Predictions of a model fitted to DFT for known or invented materials.

## LiTeBrO6 [P-31c]
ML-r²SCAN results
hole mass: 4.2 m_e